Rough figures, taken from calculations and perturbed at random

formula, space group, system, functional, remark, result
HfO2, -, "0 state of the He interstitial, polar orthorhombic", approximate HSE06, -, diffusion barrier (along [0 0 1]) 1.26 eV
wurtzite GaN, P63mc, B on Ga's site next to a vacancy of Ga, approximate HSE06, B_Ga–v_Ga can rearrange into a lower defect, neutral binding energy 0.83 eV
2H-MoS2, P63/mmc, W atom occupying a Mo site paired with a vacant Mo site, approximate HSE06, -, binding energy with pair and constituents neutral -0.31 eV
silicon, -, Bi on Si's site next to Se on Si's site, approximate HSE06, -, +1/0 charge-state transition energy above the VBM 0.7 eV
4H-SiC, -, "extra, interstitial H atom paired with an extra, interstitial N atom", approximate HSE06, N_i can rearrange into a lower defect, charge-neutral pair binding energy 3.67 eV